Task: estimate the ML-HSE06 result for monoclinic Sr₃GeI₂ in C2/m, No. 12.
Answer: estimated bandgap energy 0.85 eV

Task: estimate the ML-HSE06 result for tetragonal Ba₂₆TmO₂₆N in I4mm, No. 107 (remark: 4f levels left out).
Answer: estimated bandgap energy 2.00 eV

Task: estimate the ML-HSE06 result for YLu3Be4O10 in P1.
Answer: estimated bandgap energy 6.11 eV

Q: What does ML-HSE06 give for Li6ScAs3 in Cc?
A: The estimated bandgap energy is 1.63 eV.

Q: What does ML-HSE06 give for BaMnRhO6 in P312?
A: The estimated bandgap energy is 1.21 eV.

Task: estimate the ML-HSE06 result for tetragonal Sr₄SiSe₂ in I4̄2d, No. 122.
Answer: estimated bandgap energy 1.40 eV

Task: estimate the ML-HSE06 result for monoclinic Ca₃Pt₂O₆ in C2/c, No. 15.
Answer: estimated bandgap energy 3.46 eV

Task: estimate the ML-HSE06 result for rhombohedral TiSb(VO₄)₃ in R3c, No. 161.
Answer: estimated bandgap energy 3.75 eV

Task: estimate the ML-HSE06 result for orthorhombic PbSi₃O₈ in Pmmm, No. 47.
Answer: estimated bandgap energy 2.51 eV

Task: estimate the ML-HSE06 result for orthorhombic CsRhS₂ in Immm, No. 71.
Answer: estimated bandgap energy 1.71 eV

Task: estimate the ML-G0W0 with spin-orbit coupling result for hexagonal B₂SSe in P6₃mc, No. 186.
Answer: estimated bandgap energy 3.01 eV

Q: What does ML-HSE06 give for monoclinic Te₁₂H₁₀CrO₃S in P2₁, No. 4?
A: The estimated bandgap energy is 0.84 eV.

Q: What does ML-HSE06 give for monoclinic NaAg₂NpCl₈ in P2/m, No. 10?
A: The estimated bandgap energy is 0.21 eV.

Task: estimate the ML-HSE06 result for orthorhombic CoAlF₅ in Immm, No. 71.
Answer: estimated bandgap energy 5.24 eV

Q: What does ML-HSE06 give for Ca2RuH4 in Cmcm?
A: The estimated bandgap energy is 1.63 eV.

Task: estimate the ML-HSE06 result for Mn3Ga6Br4Cl18F2 in P4.
Answer: estimated bandgap energy 4.52 eV